According to ML-r²SCAN+rVV10 with HSE06 band edges, the monolayer ZrS3/AuIn2(111) interface (remark: this method failed a lab check) has an electron barrier of 0.10 eV.
At the ML-r²SCAN level, YSb(100) (Fm-3m, cubic) shows a work function of 4.09 eV.